Surrogate-model predictions

ML-HSE06 predicts that the Re_Si-Na_i pair in Si-I has a binding energy (positive if they attract) (Re_Si(0) + Na_i(+1) + e⁻ → Re_Si–Na_i(0)) of 0.45 eV.
surrogate r2SCAN predicts that diffusing Pd interstitials, q = +3 in ZrO2 (space group P21/c) (monoclinic) has a migration barrier of 3.16 eV.
surrogate HSE06 gives a complex of substitutional Sr on the Ga sublattice and the Ga vacancy in wurtzite GaN an equilibrium binding energy at mid-gap of 1.24 eV.
estimated HSE06 gives Sc on Ti's site next to Zn on Ti's site in anatase TiO2 a neutral-state association energy of 0.54 eV.
ML-estimated HSE06 predicts that a nearest-neighbor pair of a V_C vacancy and Se substituting for C in 4H-SiC has a binding energy evaluated at mid-gap of 0.95 eV.
ML-predicted HSE06 predicts that O on N's site next to interstitial Cr in β-Si3N4 (remark: shallow levels aren't counted) has a 0/-1 charge-state transition energy above the VBM of 3.88 eV.
ML-predicted HSE06 predicts that the Mn_Sn substitutional defect directly beside Al occupying one Sn site in rutile SnO2 (remark: shallow levels aren't counted) has a ε(0/-1) − E_V of 1.51 eV.
ML-predicted r2SCAN predicts that the -5 state of Y_Hf + V_Hf complex in HfO2 (polar orthorhombic) has an activation energy for migration of 2.77 eV.
ML-predicted HSE06 gives Ta on In's site next to interstitial F in bixbyite In2O3 a binding energy (positive if they attract) (between neutral defects) of 2.61 eV.
ML-estimated HSE06 predicts that a Fe_Ga substitution paired with an yttrium atom occupying a zinc site in InGaZnO4 (space group P2/m) (an ordered alloy) (remark: shallow levels aren't counted) has a transition level for +2/+1 relative to the VBM of 0.11 eV.
surrogate r2SCAN predicts that the interstitial Sb atom in the -1 charge state in germanium has a diffusion barrier of 0.93 eV.
ML-estimated HSE06 gives Zr interstitial, q = +2 in zinc-blende CdTe an energy barrier for diffusion (excluding formation) of 1.21 eV.